Approximate values from a learned model

[ML-r2SCAN+U and HSE06] InSnVF6 (R3, rhombohedral): electronic permittivity = 3.1
[ML-r2SCAN+rVV10] SrCa2As2 (P-3m1, trigonal), (10-11) surface, from the bulk band edges: ionization potential = 3.5 eV
[ML-r2SCAN+rVV10] Mn2SCl2 (P-3m1): mean electron mass = 1.6 electron masses
[ML-HSE06 + SOC] ZnxCd1−xTe (x = 0.625)/AlxGa1−xAs (x = 0.5) heterojunction, (001) orientation, at the in-plane lattice constant of InP (remark: this method failed a lab check): electron barrier from the first layer into the second = -0.4 eV
[ML-DFT-r2SCAN] HfSnO4 (Cmmm), (100) surface, from the bulk band edges: ionization potential = 7.9 eV
[ML-DFT-r2SCAN] Ce2In15Ir2Pt2 (Cmm2), (001) surface: work function = 4.0 eV
[ML-DFT-r2SCAN] Ta7GaCo3O22 (P1, triclinic): static permittivity = 33
[ML-DFT-r2SCAN] Hf2ZrTi6Pt3 (P2/m, monoclinic): plasma frequency = 2.7 eV
[ML-r2SCAN+rVV10 with HSE06 band edges] Pt(001) on Ca-ended CaTiO3(010) (orthorhombic perovskite structure): electron barrier = 1.5 eV
[ML-r2SCAN+rVV10] KRbSe (P4_2/mcm, tetragonal): shear modulus = 8 GPa
[ML-DFT-HSE06] LiC2O2 (C2/m), (001) surface, from the bulk band edges: ionization potential = 6.0 eV
[an ML model of an optimally tuned hybrid with spin-orbit coupling] Ge3Se4 (P212121): predicted band gap = 1.6 eV
[ML-DFT-HSE06] Cs2K6Ge3Te14 (R-3m): predicted band gap = 1.4 eV
[ML-DFT-r2SCAN] Li2Ca(CO3)2 (R-3, rhombohedral): mean lattice thermal conductivity with one isotope of each element at 300 K by the Boltzmann equation in r2SCAN = 3.0 W/(m K)
[ML-DFT-r2SCAN] Ca3Sb4 (Fdd2), (101) surface: surface energy = 0.5 J/m²
[ML-r2SCAN with HSE06 band edges] C30H44N2O4 (P-1, triclinic), H monovacancy, Δμ at the growth limit of lowest defect ΔHf (remark: further charges may be stable): formation energy with Fermi level in mid gap = 1.5 eV